CaS(100) (Fm-3m) on a Cu(100) (Fm-3m) substrate, coincidence cell 4 | ML-r²SCAN+rVV10 (remark: this method failed a lab check) | work of separation W_sep: 1.1 J/m2
Ag2BaS2(0001) (P-3m1) on a CoCr2O4(110) (Fd-3m) substrate, coincidence cell 2 | ML-r²SCAN+rVV10 (remark: this method failed a lab check) | work of separation W_sep: 0.9 J/m2
Pnma Ni2Ge(101) on P21/c Ba3P14(010) | ML-r²SCAN+rVV10 (remark: this method failed a lab check) | work of separation W_sep: 1.6 J/m2
Fm-3m YP(100) on R-3m CuCrO2(1-102) | ML-r²SCAN+rVV10 (remark: this method failed a lab check) | work of separation W_sep: 1.2 J/m2
Ta(110) (Im-3m) on a MgV2O6(201) (C2/m) substrate | ML-r²SCAN+rVV10 (remark: this method failed a lab check) | work of separation W_sep: 3.2 J/m2
TiC(100) (Fm-3m) on a C(111) (Fd-3m) substrate, coincidence cell 3 | ML-r²SCAN+rVV10 (remark: this method failed a lab check) | work of separation W_sep: 4.2 J/m2
BaSe(100) (Fm-3m) on a Co(0001) (P6_3/mmc) substrate | ML-r²SCAN+rVV10 (remark: this method failed a lab check) | work of separation W_sep: 1.2 J/m2
Sc2S3(001) (Fddd) on a ZnAs(001) (Pbca) substrate | ML-r²SCAN+rVV10 (remark: this method failed a lab check) | work of separation W_sep: 0.6 J/m2
P63/mmc GaS(0001) on P63/mmc Li3P(0001) | ML-r²SCAN+rVV10 (remark: this method failed a lab check) | work of separation W_sep: 0.3 J/m2
K2SnCl6(110) (Fm-3m) on a Sr2Nb2O7(010) (Cmc2_1) substrate | ML-r²SCAN+rVV10 (remark: this method failed a lab check) | work of separation W_sep: 0.3 J/m2
P6/mmm HfB2(11-20) on P-62m CaP(10-10) | ML-r²SCAN+rVV10 (remark: this method failed a lab check) | work of separation W_sep: 2.6 J/m2
Cs(110) (Im-3m) on a K3Bi(0001) (P6_3/mmc) substrate | ML-r²SCAN+rVV10 (remark: this method failed a lab check) | work of separation W_sep: 0.3 J/m2
Fm-3m Cu(111) on Pnma SrRuO3(100) | ML-r²SCAN+rVV10 (remark: this method failed a lab check) | work of separation W_sep: 1.8 J/m2
Li(110) (Im-3m) on a TiSi2(010) (Cmcm) substrate | ML-r²SCAN+rVV10 (remark: this method failed a lab check) | work of separation W_sep: 2.4 J/m2
P63/mmc Hf(0001) on R-3m B6P(10-11) | ML-r²SCAN+rVV10 (remark: this method failed a lab check) | work of separation W_sep: 4.8 J/m2
Nb2AlC(0001) (P6_3/mmc) on a SrMg(111) (Pm-3m) substrate, coincidence cell 3 | ML-r²SCAN+rVV10 (remark: this method failed a lab check) | work of separation W_sep: 2.4 J/m2
BiO2(100) (C2/c) on a ZnSe(110) (F-43m) substrate | ML-r²SCAN+rVV10 (remark: this method failed a lab check) | work of separation W_sep: 0.5 J/m2
Pm-3m Rb3AuO(110) on P3121 GeO2(10-10) | ML-r²SCAN+rVV10 (remark: this method failed a lab check) | work of separation W_sep: 1.3 J/m2
SrBiO3(011) (P2_1/c) on a ScNbO4(010) (P2/c) substrate | ML-r²SCAN+rVV10 (remark: this method failed a lab check) | work of separation W_sep: 1.1 J/m2
Pd3B(010) (Pnma) on a BAs(111)B (F-43m) substrate | ML-r²SCAN+rVV10 (remark: this method failed a lab check) | work of separation W_sep: 2.6 J/m2
BeTe(111)B (F-43m) on a TaC(100) (Fm-3m) substrate | ML-r²SCAN+rVV10 (remark: this method failed a lab check) | work of separation W_sep: 1.3 J/m2
TiTe2(0001) (P-3m1) on a GeO2(10-10) (P3_121) substrate | ML-r²SCAN+rVV10 (remark: this method failed a lab check) | work of separation W_sep: 0.3 J/m2
Cu3Sn(100) (Pmmn) on a Si2N2O(110) (Cmc2_1) substrate | ML-r²SCAN+rVV10 (remark: this method failed a lab check) | work of separation W_sep: 1.4 J/m2
CuSe2(101) (Pnnm) on a Cu2O(110) (Pn-3m) substrate | ML-r²SCAN+rVV10 (remark: this method failed a lab check) | work of separation W_sep: 1.1 J/m2